SiGe (Ge fraction 0.84375)/ZnMgSe (Zn fraction 0.8125) interface, pseudomorphic on GaAs(001)
functional: ML-HSE06 + SOC
remark: this method failed a lab check
CBO (second layer relative to the first layer): 0.02 eV

non-crystalline Te48Ge43As9
functional: ML-r²SCAN+D3
remark: a learned potential made the glass
energy of formation: 0.07 eV/atom

LiAl6GaSn2S13 (P21/c)
functional: ML-DFT-r2SCAN
average lattice thermal conductivity κ_L at 300 K without isotope scattering (Boltzmann transport equation, r2SCAN): 1.20 W m⁻¹ K⁻¹

CaAs2 (I4122), interstitial hydrogen (H(i)), optimal growth conditions for forming the defect
functional: ML-r²SCAN with HSE06 band edges
remark: further charges may be stable
formation energy with the Fermi level at midgap: 1.29 eV

ZrZn2 deposited on α-Ga2O3(0001)
functional: ML-r²SCAN with HSE06 band edges
remark: this method failed a lab check
Schottky barrier Φ_n: 0.20 eV

K7Co4Se8 (C2/c)
functional: ML-r²SCAN+rVV10
hole eff. mass: 8.8 mₑ

SrMn3O7 (C2)
functional: ML-DFT-HSE06
clamped-ion dielectric permittivity ε(∞): 5.07

Ca2NbO4Cl (Pbcm)
functional: ML-DFT-r2SCAN
hole eff. mass: 3.05 mₑ

Na2Y2B2SeO10 (P21/c)
functional: ML-DFT-r2SCAN
formation energy per atom: -2.50 eV/atom

K3La3InSe3I7 (R-3c)
functional: ML-r²SCAN+rVV10
hole eff. mass: 1.83 mₑ

barium titanate/Ba0.5Sr0.5TiO3 interface, pseudomorphic on SrTiO3(001)
functional: an ML model of a dielectric-dependent hybrid + SOC
remark: this method failed a lab check
CBO (second layer relative to the first layer): 0.02 eV

SrCuPGa2 (I-4m2)
functional: ML-DFT-r2SCAN
rigidity modulus: 38.7 GPa

Ac6BiSe4 (Cmcm), selenium hopping between interstitial positions, path: the easiest
functional: ML-r²SCAN on a learned potential's paths
activation barrier for hopping: 1.01 eV

RbCaVO4 (P1)
functional: ML-DFT-r2SCAN
predicted bandgap energy: 4.27 eV

Rb3MnF7 (P4/mbm)
functional: ML-r²SCAN+U
bulk modulus K: 30.4 GPa

Y2PdSb2 (R3m)
functional: ML-DFT-r2SCAN
predicted bandgap energy: 0.00 eV

aluminum phosphide (100) [F-43m] on lithium orthotantalate (001) [C2/c]
functional: ML-r²SCAN+rVV10
remark: this method failed a lab check
interfacial work of separation: 1.42 J m-2

ErPt6Ga (P4/mmm), (100) surface
functional: ML-BEEF-vdW, on RPBE's structures
ΔE_ads of H* (DFT, BEEF-vdW): -0.54 eV

TmCo4B (P6/mmm)
functional: ML-DFT-r2SCAN
formation energy per atom: -0.27 eV/atom

non-crystalline Ge60Se33As7
functional: ML-r²SCAN+rVV10
remark: a learned potential made the glass
Young's modulus (Y): 45.7 GPa

TbSF (P4/nmm)
functional: ML-DFT-r2SCAN
hole eff. mass: 0.69 mₑ

NaZnH3 (P212121)
functional: ML-DFT-r2SCAN
r2SCAN high-frequency relative permittivity: 3.28

Co5Ni6Te40Pd9 (P-1)
functional: ML-DFT-HSE06
predicted bandgap energy: 0.00 eV

CaY3In8 (R3m)
functional: ML-DFT-r2SCAN
formation energy per atom: -0.51 eV/atom

Ni5ZnSb (P4/mmm)
functional: ML-DFT-r2SCAN
formation energy per atom: -0.05 eV/atom

TaSbO4 (Cm)
functional: ML-DFT-r2SCAN
conduction-band effective mass: 1.14 mₑ

Ba3Sc4O9 (P-1)
functional: ML-PBE0
static k value: 24.3

InGaSb (In fraction 0.125)/In0.3125Ga0.6875As0.4375Sb0.5625 interface, pseudomorphic on GaSb(110)
functional: ML-HSE06 + SOC
remark: this method failed a lab check
CBO (second layer relative to the first layer): -0.50 eV

CsBeInF6 (P21/m)
functional: ML-DFT-r2SCAN
formation energy per atom: -3.18 eV/atom

La2Ni3InSn4(001) surface (P-4m2)
functional: ML-RPBE
RPBE adsorption energy of H: -0.17 eV

non-crystalline GeO2-Ta2O5 (molar ratio 73.4:26.6)
functional: ML-r²SCAN+rVV10
remark: a learned potential made the glass
mass density: 5.46 g/cm^3

Y3InS6 (R-3), yttrium-site vacancy (V(Y)), optimal growth conditions for forming the defect
functional: ML-r²SCAN with HSE06 band edges
remark: further charges may be stable
formation energy with the Fermi level at midgap: 2.30 eV